Neural-network predictions for materials that may not exist:

compound & space group & method & transport spin polarization P$_t$ [%] \\
\hline
Co2 Ge2 Np1 & I4/mmm, no. 139 & ML-r2SCAN & 4 \\